TiCsBO₄ (#186) was studied in ML-r2SCAN+U (remark: without LO-TO splitting), where its maximum zone-center phonon frequency (no LO-TO splitting) equals 1178 cm-1.
Sb₂Sn₃F₈ (#15) was studied in ML-r2SCAN+rVV10 (remark: without LO-TO splitting), where its maximum zone-center phonon frequency (no LO-TO splitting) equals 470 cm-1.
Rh₂In₆TiSc₂ (#11) was studied in ML-r2SCAN (remark: without LO-TO splitting), where its maximum zone-center phonon frequency (no LO-TO splitting) equals 252 cm-1.
Within ML-r2SCAN, Zn2MnSe3 (Cc) (remark: without LO-TO splitting) is found to have a maximum zone-center phonon frequency (no LO-TO splitting) of 231 cm-1.
PbNa₂TeO₆ (#34) was studied in ML-r2SCAN (remark: without LO-TO splitting), where its maximum zone-center phonon frequency (no LO-TO splitting) equals 724 cm-1.
CeOI (#129) was studied in ML-r2SCAN (remark: without LO-TO splitting), where its maximum zone-center phonon frequency (no LO-TO splitting) equals 437 cm-1.
BaSrCaH2S2 (I4mm) was studied in ML-r2SCAN (remark: without LO-TO splitting), where its maximum zone-center phonon frequency (no LO-TO splitting) equals 919 cm-1.
NiMg₂B₂O₆ (#121) was studied in ML-r2SCAN (remark: without LO-TO splitting), where its maximum zone-center phonon frequency (no LO-TO splitting) equals 1245 cm-1.